A machine-learned model estimated all of the following values to approximate the stated functional; they are not calculations or measurements. Some random noise has been added.

Surrogate r2SCAN predicts the relaxed work of separation (cost per unit area of detaching the film, with the impurity on the more favourable face) for the Pd(001)-on-O-ended PtCoO2(0001) (delafossite structure) interface carrying a sheet density of 8.5e14 S atoms per cm² (remark: not checked against measurements) to be 0.0 J/m².
At the surrogate r2SCAN+rVV10 level, the interfacial work of separation for Cr(110) on N-ended TaN(11-21) (ε-TaN structure) with 8.6e14 atoms/cm² of O trapped beneath the film (remark: this method has passed no lab check, and failed one on pairs that react) is 1.63 J/m2.
Estimated relaxed separation work (lower of the values for leaving the impurity on the film or on the substrate) for Re(0001) on wurtzite-type AlN(11-20) with Cl at a dose of 1.2e15 cm^-2 trapped beneath the film (remark: not checked against measurements) (surrogate r2SCAN): 0.5 J/m2.
The surrogate r2SCAN+rVV10 functional places the work of separation after relaxation for the Pb(001)/Fe2P-type Pd2Si(10-11) stack with 12.9 atoms of Mn per square nanometre between the layers (remark: this method has passed no lab check, and failed one on pairs that react) at about 2.27 J/m2.
